Ga4Ca3BaP4O4 (space group P2_1/c, #14) | ML-r2SCAN | net magnetic moment μ: 0.000 μB per atom
Sn2Pt2Ni (space group C2/c, #15) | ML-r2SCAN | maximum Drude plasma frequency: 4.76 eV
Mg3Ge3Ga2 (space group Cmcm, #63) | ML-r2SCAN | daylight transmittance of a 10 nm film: 13.2 %
Ni3Co4AlMg2Y4 (space group C2/c, #15) | ML-r2SCAN | ε2^inter(0.5 eV): 72
RhRuV6 (space group Cmmm, #65) | ML-r2SCAN | transverse elastic wave velocity vt: 3.41 km/s
Zr2Pd2Ge (space group Immm) | ML-r2SCAN | ε2^inter(0.75 eV): 39.8
GaCuSeS4 (space group I-4, #82) | ML-r2SCAN | maximum k_t²: 0.33 %
Li2Ca5Si4S8 (space group P-3m1) | an ML model of an independent-particle absorption spectrum (r2SCAN+rVV10, shifted to HSE06's gap) | refractive index at a wavelength of 589 nm: 2.68
Hg4SnInMnSe4S3 (space group C2, #5) | ML-r2SCAN | atomisation energy per atom: 2.52 eV per atom
Ti5AlGe3 (space group P63/mcm) | ML-r2SCAN | minimum principal-axis bare plasma energy ħω_p,min: 2.03 eV
CsB5O8 (space group Pnma, #62) | ML-r2SCAN | splitting between the lowest and second-lowest conduction bands: 0.51 eV
WN2 (space group Fd-3m, #227) | ML-DD-r2SCANH with spin-orbit coupling | offset of the lowest direct gap above the band gap computed with DD-r²SCANH: 0.014 eV